Machine-learning estimates, not calculations

Task: estimate the surrogate r²SCAN+rVV10 result for a CuSbS2(100) [Pnma]/SrO(100) [Fm-3m] stack.
Answer: work of separation 0.6 J/m²

Q: What does surrogate r²SCAN+rVV10 give for a V6C5(0001) [P3_112]/AlB2(0001) [P6/mmm] stack?
A: The work of separation is 4.62 J/m².

Q: What does surrogate r²SCAN+rVV10 give for an AuSn(10-10) [P6_3/mmc]/SnTe(100) [Fm-3m] stack (remark: this method failed a lab check: work of separation)?
A: The work of separation is 0.76 J/m².

Task: estimate the surrogate r²SCAN+rVV10 result for I4/m Zr5Te4(110) on Pnnm Pd2B(101).
Answer: work of separation 1.86 J/m²

Task: estimate the surrogate r²SCAN+rVV10 result for a SrNbO3(010) [Pnma]/Rh(111) [Fm-3m] stack.
Answer: work of separation 3.34 J/m²

Q: What does surrogate r²SCAN+rVV10 give for P4/mmm TiAl(101) on Pna21 MgGeN2(010) (remark: this method failed a lab check: work of separation)?
A: The work of separation is 2.69 J/m².

Q: What does surrogate r²SCAN+rVV10 give for Pnma SrCO3(001) on P-3m1 CaI2(0001)?
A: The work of separation is 0.21 J/m².

Q: What does surrogate r²SCAN+rVV10 give for a MgSe2(100) [Pa-3]/NaI(100) [Fm-3m] stack?
A: The work of separation is 0.45 J/m².

Task: estimate the surrogate r²SCAN+rVV10 result for a PdHg(110) [P4/mmm]/Pt(100) [Fm-3m] stack.
Answer: work of separation 2.97 J/m²

Q: What does surrogate r²SCAN+rVV10 give for Fm-3m SnF3(100) on Pa-3 PtAs2(100)?
A: The work of separation is 0.5 J/m².

Task: estimate the surrogate r²SCAN+rVV10 result for a ZrW2(100) [Fd-3m]/Nb3Pt(100) [Pm-3n] stack.
Answer: work of separation 6 J/m²

Task: estimate the surrogate r²SCAN+rVV10 result for a MoSi2(110) [I4/mmm]/NiTe2(0001) [P-3m1] stack.
Answer: work of separation 1.32 J/m²

Task: estimate the surrogate r²SCAN+rVV10 result for a Ti3AlC2(0001) [P6_3/mmc]/FePt(101) [P4/mmm] stack.
Answer: work of separation 4.69 J/m²

Task: estimate the surrogate r²SCAN+rVV10 result for P21/m ZrSe3(001) on Fm-3m KBr(110).
Answer: work of separation 0.24 J/m²

Q: What does surrogate r²SCAN+rVV10 give for an YGe(111) [Cmcm]/LaSn3(110) [Pm-3m] stack?
A: The work of separation is 1.49 J/m².

Task: estimate the surrogate r²SCAN+rVV10 result for a FePd(101) [P4/mmm]/CdP2(110) [Pna2_1] stack (remark: this method failed a lab check: work of separation).
Answer: work of separation 1.68 J/m²

Task: estimate the surrogate r²SCAN+rVV10 result for an Au2O3(010) [Fdd2]/AgCl(110) [Fm-3m] stack.
Answer: work of separation 1.6 J/m²

Task: estimate the surrogate r²SCAN+rVV10 result for a Ta2AlC(0001) [P6_3/mmc]/WB(001) [I4_1/amd] stack.
Answer: work of separation 5.86 J/m²

Q: What does surrogate r²SCAN+rVV10 give for a MoSi2(001) [I4/mmm]/Cs2P3(001) [Fmmm] stack (remark: this method failed a lab check: work of separation)?
A: The work of separation is 0.38 J/m².

Q: What does surrogate r²SCAN+rVV10 give for a RbLuS2(10-14) [R-3m]/NdCuS2(001) [P2_1/c] stack?
A: The work of separation is 0.52 J/m².

Task: estimate the surrogate r²SCAN+rVV10 result for a BaZnF4(110) [Cmc2_1]/Si3N4(10-10) [P6_3/m] stack.
Answer: work of separation 1.71 J/m²

Task: estimate the surrogate r²SCAN+rVV10 result for a Rh(100) [Fm-3m]/SmRh(111) [Pm-3m] stack.
Answer: work of separation 4.03 J/m²

Q: What does surrogate r²SCAN+rVV10 give for R-3m LiPb(01-12) on R3m NiS(02-21)?
A: The work of separation is 1.35 J/m².

Q: What does surrogate r²SCAN+rVV10 give for Pm-3n Nb3Ge(100) on P63mc CdSe(10-10) (remark: this method failed a lab check: work of separation)?
A: The work of separation is 1.8 J/m².

Task: estimate the surrogate r²SCAN+rVV10 result for a Ru(10-10) [P6_3/mmc]/MoTe2(0001) [P6_3/mmc] stack (remark: this method failed a lab check: work of separation).
Answer: work of separation 1.72 J/m²

Q: What does surrogate r²SCAN+rVV10 give for a LaPb3(100) [Pm-3m]/Cu(110) [Fm-3m] stack?
A: The work of separation is 2.33 J/m².

Q: What does surrogate r²SCAN+rVV10 give for an InP(100) [F-43m]/BaTiO3(010) [Amm2] stack?
A: The work of separation is 0.84 J/m².

Q: What does surrogate r²SCAN+rVV10 give for P63/mmc Er(10-10) on I41/amd TiO2(101) (remark: this method failed a lab check: work of separation)?
A: The work of separation is 2.98 J/m².

Q: What does surrogate r²SCAN+rVV10 give for the Pb(001)–VN(110) (rock salt structure) interface (remark: this method has passed no lab check, and failed one on pairs that react)?
A: The work of separation is 1.36 J/m².

Q: What does surrogate r²SCAN+rVV10 give for an AlAs(110) [F-43m]/CaF2(110) [Fm-3m] stack?
A: The work of separation is 1.17 J/m².

Q: What does surrogate r²SCAN+rVV10 give for a Nb2C(201) [Pnma]/TaB2(10-11) [P6/mmm] stack?
A: The work of separation is 3.64 J/m².

Task: estimate the surrogate r²SCAN+rVV10 result for a HfO2(110) [Fm-3m]/CdAs2O6(10-10) [P-31m] stack.
Answer: work of separation 1.82 J/m²